# ML estimates for materials that may not exist

the (20-1) Ti8NiAu15 surface (Cm) was studied in ML-r2SCAN+rVV10, where its E_surf equals 1.76 J/m².
Within ML-r2SCAN+rVV10, Ba8IrF2 (C2/m) is found to have a formation energy from the elements of -1.15 eV atom⁻¹.